Estimates, from a fitted model

Columns: ML-estimated electron affinity [electron volts]; ML-estimated volume per atom [Å³]; ML-estimated zero-frequency dielectric constant; ML-estimated forbidden gap [electron volts]; ML-estimated Debye temperature [kelvins]
RbBr$_{2}$Cl, 3.29, 34.0, 6.2, 2.7, 121
Zn$_{1.29}$Mg$_{1.71}$P$_{2}$, 3.33, 18.73, 18.3, 1.7, 402
NaTe, 2.90, 32.0, 11.5, 1.1, 170
K$_{6}$Al$_{4}$AsP$_{5}$, 1.66, 26.2, 11.6, 1.8, 266